Machine-learning estimates, not calculations

polar orthorhombic hafnia-type HfO$_{2}$(100)–Tl(0001) interface by ML-r²SCAN+rVV10 (remark: this method failed a lab check: a work of adhesion's change between two substrates) => reversible work per unit area to separate the interface into two free surfaces 0.54 J/m^2
Fd-3m YIr2(110) on P63/mmc Ti(10-11) by ML-r²SCAN+rVV10 => work per unit area to separate the interface into two free surfaces 5.38 J/m^2
Fm-3m Au(100) on F-43m ScPtSb(100) by ML-r²SCAN+rVV10 (remark: this method failed a lab check: work of separation) => work per unit area to separate the interface into two free surfaces 2.25 J/m^2
Cmcm ScSi(010) on P-3m1 Pr2O2S(01-11) by ML-r²SCAN+rVV10 (remark: this method failed a lab check: work of separation) => work per unit area to separate the interface into two free surfaces 1.31 J/m^2
Pnma Co2Si(001) on P21/m ZrTe3(001) by ML-r²SCAN+rVV10 => work per unit area to separate the interface into two free surfaces 1.37 J/m^2
cubic RbCl(100)/rhombohedral KErTe$_{2}$(10$\bar{1}$4) interface by ML-r²SCAN+rVV10 => work per unit area to separate the interface into two free surfaces 0.47 J/m^2
orthorhombic TiSi(001)/triclinic HfZrO$_{4}$(101) [baddeleyite (-101)] interface by ML-r²SCAN+rVV10 (remark: this method failed a lab check: work of separation) => work per unit area to separate the interface into two free surfaces 1.5 J/m^2
inverse perovskite Ti$_{3}$AlN(110)/t-ZrO$_{2}$(100) interface by ML-r²SCAN+rVV10 (remark: this method failed a lab check: work of separation) => work per unit area to separate the interface into two free surfaces 2.7 J/m^2
tetragonal FePt(001)/trigonal CaZn$_{2}$As$_{2}$(0001) interface by ML-r²SCAN+rVV10 (remark: this method failed a lab check: work of separation) => work per unit area to separate the interface into two free surfaces 2.46 J/m^2
P6/mmm NbAu2(10-10) on Pm-3m TiRe(100) by ML-r²SCAN+rVV10 => work per unit area to separate the interface into two free surfaces 6.32 J/m^2
rhombohedral TlErS$_{2}$(0001)/SnSe(100) (Pnma) interface by ML-r²SCAN+rVV10 => work per unit area to separate the interface into two free surfaces 0.24 J/m^2
C-terminated Ti$_{3}$AlC(001)–Ir(001) interface by ML-r²SCAN+rVV10 (remark: this method has passed no lab check, and failed one on pairs that react) => reversible work per unit area to separate the interface into two free surfaces 5.27 J/m^2
orthorhombic KAuO$_{2}$(001)/rhombohedral NaInSe$_{2}$(01$\bar{1}$2) interface by ML-r²SCAN+rVV10 => work per unit area to separate the interface into two free surfaces 0.28 J/m^2
cubic PrH$_{2}$(111)/4H-CdBr$_{2}$(0001) interface by ML-r²SCAN+rVV10 (remark: this method failed a lab check: work of separation) => work per unit area to separate the interface into two free surfaces 0.54 J/m^2
WC-terminated W$_{2}$C(110)–Os(0001) interface by ML-r²SCAN+rVV10 (remark: this method has passed no lab check, and failed one on pairs that react) => reversible work per unit area to separate the interface into two free surfaces 4.73 J/m^2
orthorhombic CaCl$_{2}$(100)/cubic NaBr(100) interface by ML-r²SCAN+rVV10 => work per unit area to separate the interface into two free surfaces 0.32 J/m^2
I-4 ZnIn2Te4(100) on P-4m2 InGaSb2(001) [zincblende (100)] by ML-r²SCAN+rVV10 => work per unit area to separate the interface into two free surfaces 0.75 J/m^2
CsCl-type YAg(110)/cubic BaTe(100) interface by ML-r²SCAN+rVV10 (remark: this method failed a lab check: work of separation) => work per unit area to separate the interface into two free surfaces 0.81 J/m^2
cubic ZnSe(111)B/cubic GaAs(111)A interface by ML-r²SCAN+rVV10 => work per unit area to separate the interface into two free surfaces 1.7 J/m^2
orthorhombic Ta$_{5}$B$_{6}$(010)/tetragonal Ti$_{2}$N(110) interface by ML-r²SCAN+rVV10 => work per unit area to separate the interface into two free surfaces 5.01 J/m^2
body-centered cubic Li(100)/cubic TbHg(111) interface by ML-r²SCAN+rVV10 => work per unit area to separate the interface into two free surfaces 1.52 J/m^2
P63mc CdSe(11-20) on P-3m1 BaMg2As2(0001) by ML-r²SCAN+rVV10 => work per unit area to separate the interface into two free surfaces 0.64 J/m^2
rhombohedral B$_{6}$P(10$\bar{1}$1)/α-Ge$_{3}$N$_{4}$(10$\bar{1}$0) interface by ML-r²SCAN+rVV10 => work per unit area to separate the interface into two free surfaces 2.78 J/m^2
tetragonal TiAlN$_{2}$(001) [rock salt (100)]/loellingite FeAs$_{2}$(101) interface by ML-r²SCAN+rVV10 (remark: this method failed a lab check: work of separation) => work per unit area to separate the interface into two free surfaces 2.28 J/m^2
hexagonal Ta$_{2}$AlC(0001)/orthorhombic PdSi(101) interface by ML-r²SCAN+rVV10 => work per unit area to separate the interface into two free surfaces 4.1 J/m^2
tetragonal Sr$_{2}$Nb$_{5}$O$_{9}$(001)/tetragonal Ti$_{4}$O$_{5}$(001) interface by ML-r²SCAN+rVV10 => work per unit area to separate the interface into two free surfaces 1.54 J/m^2
loellingite FeAs$_{2}$(010)/orthorhombic Cu$_{3}$AsS$_{4}$(110) interface by ML-r²SCAN+rVV10 => work per unit area to separate the interface into two free surfaces 0.76 J/m^2
cubic LuMg(100)/tetragonal ZnGa$_{2}$Se$_{4}$(100) interface by ML-r²SCAN+rVV10 (remark: this method failed a lab check: work of separation) => work per unit area to separate the interface into two free surfaces 2.47 J/m^2
P42/mnm IrO2(100) on R-3c LaCuO3(01-12) by ML-r²SCAN+rVV10 => work per unit area to separate the interface into two free surfaces 2.43 J/m^2
orthorhombic CaAg(010)/cubic LaZn(111) interface by ML-r²SCAN+rVV10 => work per unit area to separate the interface into two free surfaces 1.43 J/m^2
orthorhombic TiSi(210)/tetragonal ZrH$_{2}$(112) interface by ML-r²SCAN+rVV10 => work per unit area to separate the interface into two free surfaces 2.4 J/m^2
hexagonal NbB$_{2}$(10$\bar{1}$1)/monoclinic BiSe$_{2}$(100) interface by ML-r²SCAN+rVV10 (remark: this method failed a lab check: work of separation) => work per unit area to separate the interface into two free surfaces 1.35 J/m^2